Th3B6Os9Ru (Fddd) by ML-r2SCAN -> Drude plasma frequency 2.52 eV